Estimates, from a fitted model

For each compound: ML-estimated melting point T_m [K]; ML-estimated enthalpy of formation ΔH_f [eV per atom]; ML-estimated volume per atom V₀ [Å³]; ML-estimated linear thermal expansion coefficient [10⁻⁶/K]
LiCBrS [R3m, #160] = 538 -0.60 21 32.7
Si4C = 1656 0.01 15.4 3.2
Cu2SiO3 = 1196 -1.74 11.4 8.8
Cu3Eu5 [I4/mcm, #140] = 809 -0.17 30 26.0
Nb2F = 1737 -1.21 15.3 9.1
LuCl = 1384 -1.78 25 19.5
VCl5 [Pnma] = 316 -1.08 26 31.0
K3LaBr6 = 895 -2.14 37 32.6
Tl2Cu5Se11 = 770 -0.21 23 14.0
PtI2 = 798 -0.16 32 22.5
Cl3N = 192 0.09 25 36.9
CsSiNO = 1310 -1.91 17.6 15.5
Mg2HICl4 = 559 -1.63 24 27.2
HgH2 = 302 0.26 15.1 30.5
FeNi2 = 1661 -0.08 11.3 12.0
YNb3O9 = 1832 -3.12 12.3 7.6
EuNdO3 = 2455 -3.60 15.0 8.9
Rb3EuI6 = 839 -1.63 49 31.6
Rb2PrBr5 = 913 -2.19 35 35.5
GaLu = 1613 -0.67 22 13.6
BiCd = 454 0.01 30 16.2
K0.1Na0.9I = 868 -1.51 35 44.8
YbGe = 1538 -0.81 23 15.5
Ag3Al3Li2Te7 = 1021 -0.57 28 10.6
ScAg(AsS3)2 = 918 -0.63 22 14.5
Cu3S2 = 1137 -0.27 15.6 16.4
TbTi26In10PdRu8 = 1546 -0.44 17.3 10.1
Si23H12F3NO6S4 = 751 -0.77 17.0 14.9
KAlS2 [Pna2_1, #33] = 1256 -1.56 25 21.2
MnBeAg2S4 = 1179 -0.59 19.3 7.2
BaI2H12O6 = 559 -1.18 13.4 26.9
As5Si2 = 949 -0.09 21 14.9